Approximate values: calculated results with some random noise added.

Within the approximate DFT-r2SCAN approximation, the energy relative to the main interface site (in place of As, in the interior of GaAs) for phosphorus occupying the arsenic site at the boundary between the AlAs layer and the underlying GaAs(001) (areal density 1.56 × 10¹⁴ cm⁻²) takes the value about 0.07 eV.
In the approximate DFT-r2SCAN description of a substitutional Ga impurity (Ge or Si site) at the Si0.75Ge0.25-on-Si(001) interface (areal density 1.69 × 10¹⁴ cm⁻²) (remark: the alloy is an ordered stand-in), the energy relative to the main interface site (in place of Si, in the sixth atomic layer of Si) is about 0.17 eV.
The approximate DFT-r2SCAN number for the energy relative to the main interface site (as an interstitial, in the interior of Si0.75Ge0.25) of interstitial H at the Si0.75Ge0.25/Si(110) interface (areal density 1.19 × 10¹⁴ cm⁻²) (remark: the alloy is an ordered stand-in) is about 0.0 eV.
In this work, the energy relative to the main interface site (as an interstitial, in the interior of Si) for interstitial Br at the GaP/Si(001) interface (areal density 1.69 × 10¹⁴ cm⁻²) at the approximate DFT-r2SCAN level is about 0.27 eV.
